crystal; symmetry; theory; distance to the next conduction band [eV]
orthorhombic BaPrSn2S6; Pmc2_1, no. 26; ML-r2SCAN; 0.29
orthorhombic KNaMgF4; Pbcm, no. 57; ML-r²SCAN+rVV10; 1.55